# A fitted model's guesses for materials that may not exist (not calculations)

compound  space group  method  result
Sc₂Zn₃Al₃  Amm2, no. 38  ML-r2SCAN  unscreened plasma frequency 4.5 eV
ZrGa3  Pm-3m  ML-r2SCAN  unscreened plasma frequency 7.7 eV
Mo₄IrGeC₂  P6̄m2, no. 187  ML-r2SCAN  unscreened plasma frequency 4.7 eV
Ti₃GaCuGe  F4̄3m, no. 216  ML-r2SCAN  unscreened plasma frequency 2.0 eV
Ti₄CuAg  P4/mmm, no. 123  ML-r2SCAN  unscreened plasma frequency 3.2 eV
Y4ZnGa3  Pmm2  ML-r2SCAN  unscreened plasma frequency 2.9 eV
Ti6NiPd  F4132  ML-r2SCAN  unscreened plasma frequency 1.8 eV
Pt₅ZnP  P4/mmm, no. 123  ML-r2SCAN, from the Fermi surface  average plasma frequency 4.5 eV
LaAuBi  P6₃/mmc, no. 194  ML-r2SCAN  unscreened plasma frequency 0.9 eV
Mg3Rh2PtSn3  P-62m  ML-r2SCAN  unscreened plasma frequency 4.3 eV
Y2Au6Sn3  P-62m  ML-r2SCAN  unscreened plasma frequency 3.6 eV
Mg₃Au₂Sn  P4/mmm, no. 123  ML-r2SCAN  unscreened plasma frequency 8.3 eV